Rough figures, taken from calculations and perturbed at random

According to approximate HSE06, Al on the Hf site next to a H interstitial in monoclinic HfO2 has a charge transition level (+1/0) below the conduction band minimum of 5.4 eV.